Estimates for ideal, clean interfaces

Compound  Theory  Interface separation energy [J m-2]
CoSi(100)/ZrIr₃(100)  ML-predicted r2SCAN+rVV10  4.6
Cmcm NiB(010) on P6/mmm YSi2(11-20)  ML-predicted r2SCAN+rVV10  2